ML-r2SCAN+rVV10 gives Ba1 Ge1 Se1 Te1 (space group R3m) a bulk modulus of 37.3 GPa.